Output of a DFT surrogate for real and hypothetical materials (not first-principles results)

| compound | theory | remark | threshold shift [V] |
|---|---|---|---|
| amorphous SiO2/HfO2 with an oxide layer of 50% V and 50% Y | ML-DFT (r2SCAN) | a learned potential made the glass; this method failed a lab check; the HfO2 is largely crystalline | -0.24 |